Output of a DFT surrogate (not simulated directly)

KGa2Sb2RuPt (P21/m) | ML-r2SCAN+rVV10 | largest local moment: 0.159 Bohr magnetons
Ag2ScF5 (silver scandium fluoride) (#62) | ML-HSE06 | predicted lowest direct energy gap with spin–orbit effects: 3.89 eV
Y3ZnAlS7 (yttrium zinc aluminum sulfide) (#173) | ML-r2SCAN shifted to the HSE06 gap | coefficient of direct absorption for 589 nm light: 0.0 per μm
NaCoFeF6 (sodium cobalt iron fluoride) (#163), at a temperature of 300 K | ML-r2SCAN+U+rVV10 | coherences' conductivity κC as a percentage of total lattice thermal conductivity: 15.7